Estimates for ideal, clean interfaces

Within surrogate r²SCAN+rVV10, Fm-3m Al(111) on P63/m Si3N4(10-10) (remark: this method failed a lab check: work of separation) is found to have a work of separation (WoS) of 2.25 J/m². CuGaS2 (110) [I-42d] with a PbTiO3 (100) [Pm-3m] overlayer was studied in surrogate r²SCAN+rVV10, where its work of separation (WoS) equals 0.78 J/m². Within surrogate r²SCAN+rVV10, R-3m RbLaO2(10-14) on Fm-3m ZrO2(110) is found to have a work of separation (WoS) of 1.59 J/m². CdS (10-10) [P6_3mc] with a MoSe2 (0001) [P6_3/mmc] overlayer was studied in surrogate r²SCAN+rVV10, where its work of separation (WoS) equals 0.28 J/m². Within surrogate r²SCAN+rVV10, CaMg2Bi2 (0001) [P-3m1] with a LaH2 (111) [Fm-3m] overlayer (remark: this method failed a lab check: work of separation) is found to have a work of separation (WoS) of 0.99 J/m². Within surrogate r²SCAN+rVV10, Fd-3m YNi2(100) on P4/nmm PrSF(001) (remark: this method failed a lab check: work of separation) is found to have a work of separation (WoS) of 1.76 J/m². SrF2 (110) [Fm-3m] with a BaPdS2 (110) [Cmcm] overlayer was studied in surrogate r²SCAN+rVV10, where its work of separation (WoS) equals 0.64 J/m². Within surrogate r²SCAN+rVV10, RbTbSe2 (0001) [R-3m] with a LaGa2 (0001) [P6/mmm] overlayer (remark: this method failed a lab check: work of separation) is found to have a work of separation (WoS) of 0.69 J/m². Within surrogate r²SCAN+rVV10, TiSi2 (001) [Fddd] with a Pd3S (001) [Cmcm] overlayer is found to have a work of separation (WoS) of 3.16 J/m². Within surrogate r²SCAN+rVV10, P4/nmm TaMoN(001) on P-43m Cu3NbS4(110) (remark: this method failed a lab check: work of separation) is found to have a work of separation (WoS) of 1.02 J/m². P6222 TaGe2(10-10) on F-43m InSb(100) was studied in surrogate r²SCAN+rVV10 (remark: this method failed a lab check: work of separation), where its work of separation (WoS) equals 1.59 J/m². Within surrogate r²SCAN+rVV10, Sc (0001)/C49-structured TiSi2 (111) (remark: this method has passed no lab check, and failed one on pairs that react) is found to have an interfacial cleavage energy of 3.44 J/m². LuPd (100) [Pm-3m] with a ZrNi3 (10-10) [P6_3/mmc] overlayer was studied in surrogate r²SCAN+rVV10, where its work of separation (WoS) equals 4.02 J/m². Within surrogate r²SCAN+rVV10, Fm-3m BaO(100) on P-3m1 SrMg2As2(0001) is found to have a work of separation (WoS) of 1.01 J/m². V3Ge (100) [Pm-3n] with an Ag2F (10-10) [P-3m1] overlayer was studied in surrogate r²SCAN+rVV10, where its work of separation (WoS) equals 2.86 J/m². BiVO4 (11-1) [C2/c] with a TiSi (001) [Pnma] overlayer was studied in surrogate r²SCAN+rVV10 (remark: this method failed a lab check: work of separation), where its work of separation (WoS) equals 1.57 J/m². Within surrogate r²SCAN+rVV10, Pm-3m VRh3(111) on P63/mmc WS2(0001) (remark: this method failed a lab check: work of separation) is found to have a work of separation (WoS) of 1.57 J/m². Within surrogate r²SCAN+rVV10, CuI (110) [F-43m] with a ScNbO4 (110) [P2/c] overlayer is found to have a work of separation (WoS) of 0.38 J/m². Within surrogate r²SCAN+rVV10, TaC (100) [Fm-3m] with a Ti3AlC (100) [Pm-3m] overlayer is found to have a work of separation (WoS) of 2.89 J/m². NbIr (101) [P4/mmm] with a TaN (10-11) [P-6m2] overlayer was studied in surrogate r²SCAN+rVV10, where its work of separation (WoS) equals 4.4 J/m². Within surrogate r²SCAN+rVV10, Bi2Te3 (0001) [R-3m] with a Sr2ZnN2 (001) [I4/mmm] overlayer is found to have a work of separation (WoS) of 0.56 J/m². Ge4As2Te7 (0001) [R-3m] with a LaGa2 (10-11) [P6/mmm] overlayer was studied in surrogate r²SCAN+rVV10 (remark: this method failed a lab check: work of separation), where its work of separation (WoS) equals 0.9 J/m². Na (110) [Im-3m] with a Pt6Si5 (001) [P2_1/m] overlayer was studied in surrogate r²SCAN+rVV10, where its work of separation (WoS) equals 1.76 J/m². V3B2 (201) [P4/mbm] with a CuAu (001) [P4/mmm] overlayer was studied in surrogate r²SCAN+rVV10, where its work of separation (WoS) equals 4.09 J/m².